Machine-learning estimates for possibly hypothetical materials (not simulated directly).

When MgZn3N2I2 in Pbca is calculated with ML-r2SCAN+rVV10 shifted to the HSE06 gap, the index of refraction at 589 nm is 2.32. When NiAl2Se4 in Pnma is calculated with ML-r2SCAN shifted to the HSE06 gap, the index of refraction at 589 nm is 2.90. We ran ML-r2SCAN shifted to the HSE06 gap on Ga2Te2S in Cc and found that its index of refraction at 589 nm is 3.24. We ran ML-r2SCAN+rVV10 shifted to the HSE06 gap on CsMgAs in P4/nmm and found that its index of refraction at 589 nm is 2.93. When Fr4Cs6Sr5Zn10O20 in C2/m is calculated with ML-r2SCAN shifted to the HSE06 gap, the index of refraction at 589 nm is 1.92. When AlVO3 in P6_3/mmc is calculated with ML-r2SCAN+U shifted to the HSE06 gap, the index of refraction at 589 nm is 2.04. We ran ML-r2SCAN shifted to the HSE06 gap on Cs2Rb2Ca2CdO5 in P2_1 and found that its index of refraction at 589 nm is 1.86. We ran ML-r2SCAN+rVV10 shifted to the HSE06 gap on YScSe3 in R3m and found that its index of refraction at 589 nm is 2.90. We ran ML-r2SCAN+rVV10 shifted to the HSE06 gap on C8H8N2O4S in P-1 and found that its index of refraction at 589 nm is 1.80. We ran ML-r2SCAN shifted to the HSE06 gap on V2Pu3O11 in P2_1/c and found that its index of refraction at 589 nm is 2.35. We ran ML-r2SCAN+rVV10 shifted to the HSE06 gap on BaGa4Te7 in Pmn2_1 and found that its index of refraction at 589 nm is 3.50. We ran ML-r2SCAN+U shifted to the HSE06 gap on Ca4V4ZnSb2O16 in P2 and found that its index of refraction at 589 nm is 2.31. We ran ML-r2SCAN+rVV10 shifted to the HSE06 gap on Rb3Np3Zn6Ga2Te9Se6 in C2/c and found that its index of refraction at 589 nm is 2.91. We ran ML-r2SCAN+U shifted to the HSE06 gap on Li3MgRhO6 in C2 and found that its index of refraction at 589 nm is 2.30. When Cs2FrLuAs2 in Ibam is calculated with ML-r2SCAN+rVV10 shifted to the HSE06 gap, the index of refraction at 589 nm is 2.89. We ran ML-r2SCAN+U shifted to the HSE06 gap on Zn2CoAs2O8 in C2/c and found that its index of refraction at 589 nm is 1.87. When AgNb2F11 in I4/mcm is calculated with ML-r2SCAN shifted to the HSE06 gap, the index of refraction at 589 nm is 1.63. We ran ML-r2SCAN+U shifted to the HSE06 gap on Na2CaMgV3P2O13 in P-1 and found that its index of refraction at 589 nm is 1.73. We ran ML-r2SCAN+rVV10 shifted to the HSE06 gap on GeSiAsP in P3m1 and found that its index of refraction at 589 nm is 3.67. When Na10BaSi12 in I-43m is calculated with ML-r2SCAN shifted to the HSE06 gap, the index of refraction at 589 nm is 4.34. When BaSn(NbO4)2 in P-3 is calculated with ML-r2SCAN shifted to the HSE06 gap, the index of refraction at 589 nm is 1.86. We ran ML-r2SCAN shifted to the HSE06 gap on BiGaS3 in Pna2_1 and found that its index of refraction at 589 nm is 3.02. We ran ML-r2SCAN+rVV10 shifted to the HSE06 gap on C14H10GaN3O in P-1 and found that its index of refraction at 589 nm is 2.05. When CsNaAcCl5 in Pmna is calculated with ML-r2SCAN+rVV10 shifted to the HSE06 gap, the index of refraction at 589 nm is 1.69. We ran ML-r2SCAN+rVV10 shifted to the HSE06 gap on CdZn2BeTe4 in Pmn2_1 and found that its index of refraction at 589 nm is 2.96. We ran ML-r2SCAN+rVV10 shifted to the HSE06 gap on CsKTe in C2/m and found that its index of refraction at 589 nm is 2.06. When SrYGaO4 in P21/m is calculated with ML-r2SCAN shifted to the HSE06 gap, the index of refraction at 589 nm is 1.84. We ran ML-r2SCAN+rVV10 shifted to the HSE06 gap on BaSrAg2Sb2 in P-3m1 and found that its index of refraction at 589 nm is 4.67. When Rb6Gd2CrCl14 in C2 is calculated with ML-r2SCAN+U+rVV10 shifted to the HSE06 gap, the index of refraction at 589 nm is 1.63. When Bi2ZnGeO6 in R3 is calculated with ML-r2SCAN+U shifted to the HSE06 gap, the index of refraction at 589 nm is 2.36. When Rb4Hg6Pd3F25 in Pm is calculated with ML-r2SCAN shifted to the HSE06 gap, the index of refraction at 589 nm is 1.88. When ErFeCoF8 in Fm-3m is calculated with ML-r2SCAN+U shifted to the HSE06 gap, the index of refraction at 589 nm is 1.50.